Estimates, from a fitted model

For each compound: ML-estimated bandgap [eV]; ML-estimated Debye temperature [K]; ML-estimated bulk modulus [GPa]
HfNd2Te5 = 0.30, 200, 57
Sn0.9Pd0.1Se0.67S0.3I0.03 = 0.74, 190, 38.9
GaV7Mg2O21 = 2.52, 460, 70
In8Se5BrCl3 = 1.53, 170, 30.7
CsPbI1.26Br1.74 = 2.20, 110, 13.8
Na2PbCl5.5Br0.5 = 2.98, 160, 16.0
BaAl2Si0.6Ge1.4O8 = 5.99, 430, 77
Pr0.4Nd0.6PS4 = 2.88, 270, 45.2
Li3AsH6O7 = 5.81, 420, 30.5
InBa2CuSe4 (space group F-43m) = 1.77, 210, 42.4
As0.9P0.1 = 0.59, 250, 37.8
BiBaSe2F = 0.88, 180, 40.6
Lu0.06Er0.94VO4 = 3.75, 420, 139
Pr4Sb2S3 = 0.73, 250, 66
YCuTeO (space group P4/nmm) = 2.18, 250, 79
KHg0.5Zn0.5Sb = 0.37, 180, 26.7
Cd0.96Zn0.04Te = 1.52, 160, 41.4
AgLaK2Se4 = 1.60, 200, 28.9
InBa4KSe6 = 2.60, 180, 35.7
KAsP2S6 = 2.82, 210, 16.1
KInTe1.99W0.01O6 (space group Pnma) = 4.01, 270, 41.6
Ag3NaMn2S5 = 1.24, 210, 53
Gd3.26Sc0.74S6 = 1.84, 290, 82
CeNa3P2S8 = 2.48, 260, 30.2